Source of all values: a machine-learned model estimating the named method's output, not calculations or measurements. Some random noise has been added.

We consider vanadium occupying one Si site and Ag at an interstitial site side by side in Si (remark: all defects neutral), for which the ML-HSE06 binding energy is 1.37 eV.
The entry for Au(001)/SiO2(110) (rutile structure) with O at an areal density of 9.5 nm^-2 between film and substrate (remark: this method failed a lab check: a work of adhesion's change between two substrates) records the ML-r2SCAN+rVV10 relaxed separation work as 1.07 J/m².
The relaxed work of separation for the Au(111)/SiC(110) (zinc blende structure) boundary decorated with 2.1 Si atoms per square nanometre (remark: not checked against measurements), according to ML-r2SCAN, is 1.7 J/m2.
If you need the defect binding energy (pair and separate parts all uncharged, positive means bound) for the nearest-neighbour configuration of substitutional Pt on the Te site and Sn substituting for Te in monolayer MoTe2, ML-HSE06 gives 1.0 eV.
Within ML-r2SCAN, the segregation energy (dopant energy at the best interface site minus that inside the semiconductor) for In substituting for Si at the Y3Si5/SiGe(001) interface (remark: an idealized interface) comes to -1.2 eV.
Note on the Fe interstitial at the interface between Hf5Si3 and Ge(110) (remark: an idealized interface): segregation energy (negative when the best interface site is more stable than a site inside the semiconductor) with ML-r2SCAN is -3.2 eV.
In the case of Ga on the Si sublattice in the first coordination shell of one Sc atom in an interstitial position in 4H-SiC, the defect binding energy (pair and separate parts all uncharged, positive means bound) from ML-HSE06 is 3.70 eV.
We consider Be(0001) on Ti-ended TiB2(0001) (aluminium diboride structure) with 1.3e15 atoms/cm² of S where the two meet (remark: not checked against measurements), for which the ML-r2SCAN relaxed work of separation (cost per unit area of detaching the film, with the impurity on the more favourable face) is 0.52 J/m2.
Note that the ML-HSE06 binding energy (drop in energy from two distant neutral defects to one neutral pair) for GeO2 (P3121) containing H at a site normally held by O and a single C atom replacing Ge as nearest neighbours is 1.9 eV.
Evaluating the pairwise binding energy for F at an interstitial site with a single Be atom replacing Ga as its nearest neighbour in zinc-blende GaAs (remark: all defects neutral) with ML-HSE06 gives 0.4 eV.
The entry for Ru(0001) on MoO2(-101) (tugarinovite structure) with 1/4 ML of Cl trapped beneath the film (remark: not checked against measurements) records the ML-r2SCAN relaxed work of separation (cost per unit area of detaching the film, with the impurity on the more favourable face) as 0.4 J/m2.
We consider the Pt(111)-on-Al2O3(0001) (corundum structure) interface carrying B at a dose of 7.7e14 cm^-2 (remark: not checked against measurements), for which the ML-r2SCAN interfacial work of separation (both surfaces relaxed, impurity retained by the one that binds it more strongly) is 1.76 J/m2.
